A fitted model's guesses for real and hypothetical materials (not simulated directly).

a-ZrO2 covered by crystalline HfNb / ML-r²SCAN (remark: a learned potential made the glass) / unrelaxed work of separation 4.11 J/m²
crystalline MoCd on amorphous Al2O3 / ML-r²SCAN (remark: a learned potential made the glass) / unrelaxed work of separation 1.23 J/m²
Ru3Sn on amorphous Al2O3 with 2 O/nm² between them / ML-r²SCAN (remark: a learned potential made the glass) / unrelaxed work of separation 1.43 J/m²
a-Al2O3 covered by AlFe, with 7 O/nm² at the interface / ML-r²SCAN (remark: a learned potential made the glass) / unrelaxed work of separation 2.59 J/m²